Machine-learning estimates, not calculations

Formula & Method & Remark & Work of separation W$_{sep}$ [J/m2] \\
\hline
cubic LaNi$_2$(110)/tetragonal Mo$_5$Ge$_3$(110) junction & estimated r2SCAN+rVV10 & - & 3.35 \\
tetragonal ZnSnAs$_2$(110)/cubic PbF$_2$(110) junction & estimated r2SCAN+rVV10 & - & 0.74 \\
P6/mmm YB2(10-11) on F-43m LiZnN(110) & estimated r2SCAN+rVV10 & this method failed a lab check: work of separation & 2.35 \\
orthorhombic Pd$_3$B(001)/body-centered cubic K(110) junction & estimated r2SCAN+rVV10 & - & 1.47 \\
Ag(001)/CaTiO$_3$(100) interface & estimated r2SCAN+rVV10 & this method failed a lab check: a work of adhesion's change between two substrates & 0.72 \\
body-centered cubic Ta(100)/trirutile-type MgTa$_2$O$_6$(100) junction & estimated r2SCAN+rVV10 & this method failed a lab check: work of separation & 2.06 \\
CaF2-type NiSi$_2$(111)/hexagonal Mg(10$\bar{1}$0) junction & estimated r2SCAN+rVV10 & - & 1.77 \\
AgMg(110) on NaTaO3(120) (orthorhombic perovskite structure) & estimated r2SCAN+rVV10 & this method failed a lab check: a work of adhesion's change between two substrates & 0.73 \\
orthorhombic ZrGe$_2$(010)/B2 PrHg(110) junction & estimated r2SCAN+rVV10 & - & 2.24 \\
TiSi$_2$(111) (Fddd)/cubic LuPd(100) junction & estimated r2SCAN+rVV10 & - & 2.99 \\
Im-3m W(110) on P4/mmm MnIr(101) & estimated r2SCAN+rVV10 & - & 4.99 \\
P63/mmc Nb2GaC(0001) on P63/mmc LaSeF(10-12) & estimated r2SCAN+rVV10 & this method failed a lab check: work of separation & 2 \\
hexagonal Ho(10$\bar{1}$1)/ζ-Fe2N-type V$_2$C(010) junction & estimated r2SCAN+rVV10 & - & 3.8 \\
Cu3Au-type HfIr$_3$(111)/fcc Cu(100) junction & estimated r2SCAN+rVV10 & - & 3.91 \\
Pm-3m SrMg(100) on P4/nmm LaCuOSe(102) & estimated r2SCAN+rVV10 & this method failed a lab check: work of separation & 1.17 \\
Y(0001) on LaAlO3(10−10) (rhombohedral perovskite structure) & estimated r2SCAN+rVV10 & this method failed a lab check: a work of adhesion's change between two substrates & 1.91 \\